These calculated values have been blurred a little, so none is exact

| Crystal | Space group | Case | Theory | Result |
|---|---|---|---|---|
| monoclinic HfO2 | #14 | Lu on the Hf site next to Zr on the Hf site (Lu_Hf–Zr_Hf) | approximate hybrid DFT (HSE06) | E_b (positive means attraction) for Lu_Hf^{0} + Zr_Hf^{0} ⇌ (Lu_Hf–Zr_Hf)^{0} 0.06 eV |
| corundum (Al2O3) | - | N on the O site next to Y on the Al site (N_O–Y_Al) | approximate hybrid DFT (HSE06) | E_b (positive means attraction) for N_O^{+} + Y_Al^{0} ⇌ (N_O–Y_Al)^{+} 0.7 eV |